Formula, Symmetry, Case, Theory, Remark, Ionisation energy [eV]
Sr2YGaTe5 (strontium yttrium gallium telluride), "Cmc2_1, no. 36", "(010) surface plane, from the bulk band edges", ML-r2SCAN+rVV10, -, 5.7
Li2MnS3 (lithium manganese sulfide), "C2/m, no. 12", "(001) surface plane, from the bulk band edges", ML-hybrid DFT (HSE06), -, 4.7
NaK3BaB6O12, "R-3, no. 148", "(01-12) surface plane, from the bulk band edges", ML-DFT (r2SCAN), -, 5.2
Sr2Se3 (strontium selenide), "P-1, no. 2", "(001) surface plane, from the bulk band edges", ML-hybrid DFT (HSE06), -, 4.8
FePF6, "P-1, no. 2", "(01-1) surface plane, from the bulk band edges", ML-r2SCAN+U, -, 6.8
C28H30N4O14S2, "P-1, no. 2", "(110) surface plane, from the bulk band edges", ML-r2SCAN+rVV10, -, 6.0
Cs2Ho2Co3S7, P32, "(10-12) surface, from the bulk band edges", ML-DFT (r2SCAN), 4f levels left out, 4.7
MgTiO3 (magnesium titanium oxide), "R-3, no. 148", "(01-12) surface plane, from the bulk band edges", ML-DFT (r2SCAN), -, 6.8